Formula, Space group, Functional, Cohesive energy of the solid [eV/atom]
Ca2Mg5Si2Ni2, "I4/mmm, #139", ML-r²SCAN, 3.11
PtNiRh2, "P4/mmm, #123", ML-r²SCAN, 5.33
P40H24S2, P-1, ML-r2SCAN+rVV10, 3.16
Ni2Co3Mn4O3, "R-3m, #166", ML-r²SCAN, 4.56
ordered Ba1.5Sr1.5Al8Sb8N2, "P2_1, #4", ML-r2SCAN+rVV10, 3.99
AlPt6Ta, "P4/mmm, #123", ML-r²SCAN, 6.49
AlPdLa2, "P4/mmm, #123", ML-r²SCAN, 4.47
Ni10CoMn5CaP, "Imm2, #44", ML-r²SCAN, 4.32
HfAs6W2O19, "P2_1/c, #14", ML-r²SCAN, 5.12
Zr3AuTe, Cmcm, ML-r²SCAN, 5.21
V2Pt2Ga, P4/mbm, ML-r²SCAN, 5.25
Pa2SrSe5, "I4/mcm, #140", ML-r2SCAN+rVV10, 5.47